A fitted model's guesses:

The (001) face of Y3Zr2Sn2Co (space group P4/nmm) was studied in ML-DFT (r2SCAN), where its work function φ equals 3.05 eV.

Be2ZrGa (space group P4/mmm) was studied in ML-DFT (r2SCAN), where its predicted band gap equals 0.00 eV.

The (001) face of MgCu3Al9 (space group C2/m) was studied in ML-DFT (r2SCAN), where its specific surface energy equals 0.97 J/m².

The (010) face of LaAcO2(O2) (space group Cm) was studied in ML-DFT (r2SCAN), where its ionisation energy equals 4.12 eV.

Within ML-DFT (r2SCAN), PrHoTe3 (space group Pnma) is found to have an average lattice thermal conductivity κL at 300 K without isotope scattering (Boltzmann transport equation, r2SCAN) of 1.32 W/m-K.

Within an ML model of a learned potential, amorphous La0.71Si0.29O1.46N0.13 is found to have a specific mass of 5.41 g/cm^3.

Li2CaGeO4 (space group I-42m) was studied in ML-r²SCAN+rVV10, where its hole effective mass mh* equals 2.50 m₀.

Pb2Y2O7 (space group Fd-3m) was studied in ML-DFT (r2SCAN), where its shear modulus G equals 78 GPa.

amorphous ZrO2-TiO2-WO3 (15 mol% TiO2 and 15 mol% WO3, balance ZrO2) was studied in ML-r²SCAN with HSE06's shift (remark: a learned potential made the glass; this method failed a lab check), where its predicted Tauc gap energy ET equals 4.18 eV.

Within ML-DFT (r2SCAN), the (0001) face of Ca2BeB3 (space group P6/mmm) is found to have a specific surface energy of 1.03 J/m².

A Mg_Ga center in GaSb (space group P63mc) was studied in ML-r²SCAN+rVV10 with HSE06 band edges (remark: further charges may be stable), where its (-1/0) CTL above the VBM equals 0.02 eV.

Within ML-DFT (r2SCAN), the (105) surface of SrNi4Ga8 (space group I4/mmm) is found to have a specific surface energy of 1.04 J/m².